Compound, Symmetry, Functional, Reflectance at the local minimum of the reflection spectrum [%]
cubic Mg3W2PdSn3, Ia-3, ML-r²SCAN, 44.6